Surrogate-model predictions

When I4_1md TaP(001) covered by Cmcm TiSi2(001) is calculated with surrogate r²SCAN+rVV10, the interfacial work of separation is 4.23 J/m^2. When Fm-3m TaN(100) covered by I4/m Ta4N5(100) is calculated with surrogate r²SCAN+rVV10, the interfacial work of separation is 2.81 J/m^2. When Pm-3m LuMg(110) covered by Pnma NiSi(001) is calculated with surrogate r²SCAN+rVV10, the interfacial work of separation is 3.13 J/m^2. We ran surrogate r²SCAN+rVV10 on P4/mmm CoPt(001) on P4/nmm SnO(001) (remark: this method failed a lab check: work of separation) and found that its interfacial work of separation is 2 J/m^2. When P-6m2 MoP(10-11) covered by Fm-3m VN(100) is calculated with surrogate r²SCAN+rVV10, the interfacial work of separation is 2.32 J/m^2. We ran surrogate r²SCAN+rVV10 on Im-3m Nb(100) on P63/mmc Re(10-10) and found that its interfacial work of separation is 5.07 J/m^2. We ran surrogate r²SCAN+rVV10 on Pm-3m RbHgF3(110) covered by Cmcm BaPd(010) (remark: this method failed a lab check: work of separation) and found that its interfacial work of separation is 2.9 J/m^2. We ran surrogate r²SCAN+rVV10 on R-3c Zr3O(11-23) on Fm-3m DyH2(111) and found that its interfacial work of separation is 2.02 J/m^2. When the Os(0001)–Na2O(110) interface is calculated with surrogate r²SCAN+rVV10 (remark: this method failed a lab check: a work of adhesion's change between two substrates), the interfacial work of separation is 1.19 J/m^2. When Fm-3m NiSi2(111) on Pbcn AlTaO4(010) is calculated with surrogate r²SCAN+rVV10 (remark: this method failed a lab check: work of separation), the interfacial work of separation is 1.08 J/m^2. We ran surrogate r²SCAN+rVV10 on Fm-3m NdTe(100) covered by Fm-3m Ir2P(100) and found that its interfacial work of separation is 3.08 J/m^2. When P4/mmm BaNb7O9(001) covered by Fm-3m ThP(100) is calculated with surrogate r²SCAN+rVV10, the interfacial work of separation is 1.99 J/m^2. We ran surrogate r²SCAN+rVV10 on CuZn(110) on Nb2O5(110) (B-type pentoxide structure) (remark: this method failed a lab check: a work of adhesion's change between two substrates) and found that its interfacial work of separation is 0.88 J/m^2. When NiAl(110) on BaWO4(101) (scheelite structure) is calculated with surrogate r²SCAN+rVV10 (remark: this method failed a lab check: a work of adhesion's change between two substrates), the interfacial work of separation is 0.47 J/m^2. We ran surrogate r²SCAN+rVV10 on P-3m1 La2O2Se(0001) covered by Pnma TaVO5(010) and found that its interfacial work of separation is 0.96 J/m^2. When I4/mcm Co2B(101) covered by Pm-3m BaNbO3(110) is calculated with surrogate r²SCAN+rVV10, the interfacial work of separation is 1.96 J/m^2. When P2_1/c ZnAs2(100) covered by Fm-3m CaS(100) is calculated with surrogate r²SCAN+rVV10, the interfacial work of separation is 0.39 J/m^2. When P-3m1 Sb2Te(0001) on Im-3m V(111) is calculated with surrogate r²SCAN+rVV10, the interfacial work of separation is 3.03 J/m^2. We ran surrogate r²SCAN+rVV10 on Fdd2 Ba3P4(100) covered by Imma BaAg2(011) (remark: this method failed a lab check: work of separation) and found that its interfacial work of separation is 0.95 J/m^2. When Pbcn W2C(010) on R-3c TeO3(01-12) is calculated with surrogate r²SCAN+rVV10 (remark: this method failed a lab check: work of separation), the interfacial work of separation is 6.6 J/m^2. We ran surrogate r²SCAN+rVV10 on Pnma Cs2S(001) covered by P6/mmm SrPd5(10-10) (remark: this method failed a lab check: work of separation) and found that its interfacial work of separation is 1.13 J/m^2. We ran surrogate r²SCAN+rVV10 on Fm-3m Li2S(111) on Fm-3m SrF2(111) and found that its interfacial work of separation is 0.95 J/m^2. When Fd-3m YRh2(111) on Pm-3m VRh3(100) is calculated with surrogate r²SCAN+rVV10, the interfacial work of separation is 4.03 J/m^2. When Pm-3m LuPd(110) covered by P6/mmm LaCu2(0001) is calculated with surrogate r²SCAN+rVV10, the interfacial work of separation is 2.65 J/m^2.